According to ML-r2SCAN, Ba2C in Fm-3m has a mean phonon frequency of 141 cm-1. At the ML-r2SCAN level, InGaSe2 in I4/mcm shows a mean phonon frequency of 130 cm-1. At the ML-r²SCAN+U level, VNiMg₁₄O₁₆ in #123 shows a mean phonon frequency of 393 cm-1. According to ML-r²SCAN+rVV10, Mg3AlInGa2Se9 in I-4 has a mean phonon frequency of 176 cm-1. According to ML-r2SCAN, H₂Rh₆N₉O₃ in #156 has a mean phonon frequency of 582 cm-1. According to ML-r2SCAN, Co₁₅Fe₁₅Ge₂ in #221 has a mean phonon frequency of 224 cm-1. According to ML-r2SCAN, NbGaO₂ in #2 has a mean phonon frequency of 315 cm-1. According to ML-r2SCAN, Ru₃Sc₆Na₂N₂O₂₄ in #2 has a mean phonon frequency of 415 cm-1. According to ML-r2SCAN, ZnB5O7F3 in Cmc21 has a mean phonon frequency of 629 cm-1. According to ML-r²SCAN+U, V₂MnBaK₂O₈ in #164 has a mean phonon frequency of 327 cm-1. According to ML-r2SCAN, Ta₄CN in #164 has a mean phonon frequency of 294 cm-1. According to ML-r2SCAN, Cs2MnSnS4 in Pc has a mean phonon frequency of 155 cm-1. According to ML-r2SCAN, Co₂TiP₂ in #139 has a mean phonon frequency of 278 cm-1. At the ML-r²SCAN+U level, CeTaO4 in C2/c shows a mean phonon frequency of 340 cm-1. At the ML-r2SCAN level, Ga₁₅ScZn₈O₃₂ in #166 shows a mean phonon frequency of 370 cm-1. According to ML-r²SCAN+rVV10, OSn₂S₆ in #146 has a mean phonon frequency of 236 cm-1. At the ML-r2SCAN level, TiCu₂BaSeS₃ in #1 shows a mean phonon frequency of 180 cm-1. According to ML-r²SCAN+U, KFe₃Te₂O₁₄H₆ in #166 has a mean phonon frequency of 670 cm-1. At the ML-r²SCAN+rVV10 level, Zn₂PN₃ in #44 shows a mean phonon frequency of 468 cm-1. At the ML-r²SCAN+rVV10 level, La5IrAs4 in I4/m shows a mean phonon frequency of 113 cm-1. At the ML-r2SCAN level, Bi₂LuO₄ in #88 shows a mean phonon frequency of 253 cm-1. At the ML-r²SCAN+rVV10 level, SrCu₂SiSe₄ in #121 shows a mean phonon frequency of 157 cm-1. At the ML-r²SCAN+U level, MnP₅O₁₅ in #198 shows a mean phonon frequency of 541 cm-1. According to ML-r²SCAN+U, V₃TlO₇ in #13 has a mean phonon frequency of 377 cm-1.